Estimates, from a fitted model

The ML-estimated elastic modulus of Nb₀.₉₄P₀.₀₆N₀.₉₈ is on the order of 400 GPa.
The ML-estimated elastic modulus of H₂Se is on the order of 12 GPa.
The ML-estimated elastic modulus of Co₂O₃ is on the order of 380 GPa.
The ML-estimated elastic modulus of Sn₄N₂O₅ is on the order of 230 GPa.